Surrogate-model predictions

## Ca₄P₂O(001) with a LiF(100) overlayer
estimated r2SCAN+rVV10 results
work of separation W_sep: 0.5 J m⁻²

## MgAl₂O₄(100) with a LiBr(100) overlayer
estimated r2SCAN+rVV10 results
work of separation W_sep: 1.2 J m⁻²